## Al8Na8Se12SO3 (space group P2/c)
ML-r2SCAN+rVV10 results
electron effective mass: 0.31 m_0

## amorphous As24Hf22Se54
ML-r2SCAN with HSE06's shift results
remark: a learned potential made the glass; this method failed a lab check
estimated Tauc gap energy E_T: 1.76 eV

## Ba6Si3Se5S10 (space group P-1)
ML-r2SCAN+rVV10 results
formation energy per atom: -1.64 eV per atom

## dihafnium silicide (space group I4/mcm)
ML-r²SCAN results
remark: without LO-TO splitting
ω_max(Γ): 360 cm^-1

## C10H6N6O3 (space group P-1), silicon replacing hydrogen, under the most favorable growth conditions for the defect
ML-r2SCAN with HSE06 band edges results
remark: further charges may be stable
defect formation energy at mid-gap: 4.63 eV

## V3NbZr2Se8 (space group Cm)
ML-r2SCANh results
remark: without LO-TO splitting
ω_max(Γ): 295 cm^-1

## Fm-3m Al(111) on I4/mmm Sr2ZnN2(001)
ML-r2SCAN+rVV10 results
remark: this method failed a lab check
work of separation W_sep: 1.09 J m⁻²

## amorphous Ta64Ti15Ge12Si9 oxide
ML-r2SCAN with HSE06's shift results
remark: a learned potential made the glass; this method failed a lab check
estimated Tauc gap energy E_T: 4.55 eV

## a-Al2O3 with a crystalline Zr3WC4 overlayer
ML-r²SCAN results
remark: a learned potential made the glass
rigid work of separation: 1.38 J m⁻²

## NaF·H2O (space group Pnma)
ML-r²SCAN results
electron effective mass: 0.55 m_0

## HfCaTlF7 (space group Cmcm)
ML-r²SCAN results
electron effective mass: 1.12 m_0

## Cu2O(SO4) (space group I41/amd)
ML-HSE06 results
high-frequency dielectric constant: 3.40

## ZnY2As2Se (space group I4/mmm)
ML-r2SCAN+rVV10 results
estimated band-gap energy: 0.00 eV

## amorphous As–Sb–Te (18 at.% As, 21 at.% Sb and 61 at.% Te)
ML-r2SCAN with HSE06's shift results
remark: a learned potential made the glass; this method failed a lab check
estimated Tauc gap energy E_T: 0.61 eV

## AlGaN (37.5% Al)/In0.1875Al0.1875Ga0.625N heterojunction (substrate: GaN(10−10))
ML-HSE06+SOC results
remark: this method failed a lab check
E_v(Al0.375Ga0.625N) - E_v(In0.1875Al0.1875Ga0.625N): -0.26 eV

## Mg2HfTi6 (space group Cmmm)
ML-PBEsol results
electrical resistivity at 300 K: 96 micro-ohm cm

## (011)-oriented Pd5Ba2Ge4 surface (space group Cmce)
ML-r²SCAN results
E_vac − E_F: 3.21 eV

## InHO2 (space group P3m1)
ML-r2SCAN, quasi-harmonic to first order results
r2SCAN-calculated average linear thermal expansivity at T = 300 K: 6.2 ×10⁻⁶ K⁻¹

## InLa2F (space group P4/nmm)
ML-HSE06 results
estimated band-gap energy: 0.00 eV

## amorphous Ge–Sb–S (54 at.% Ge, 12 at.% Sb and 34 at.% S)
an ML model of a learned potential results
ρ: 4.24 g cm⁻³

## W12Po2Se11S11 (space group Cm)
ML-r2SCAN+D4 results
formation energy per atom: -0.65 eV per atom

## β-(Al0.75In0.25)2O3/β-(Al0.625Ga0.375)2O3 heterojunction (substrate: β-AlIn0.25Ga0.75O3(−201))
an ML model of a dielectric-dependent hybrid+SOC results
remark: this method failed a lab check
E_c(β-Al1.25Ga0.75O3) - E_c(β-Al1.5In0.5O3): 0.04 eV

## InN (10-10) [P6_3mc] covered by Ag2GeO3 (001) [P2_12_12_1]
ML-r2SCAN+rVV10 results
remark: this method failed a lab check
work of separation W_sep: 1.97 J m⁻²

## SnAuNiTh2Te (space group R3m)
ML-r²SCAN results
formation energy per atom: -0.91 eV per atom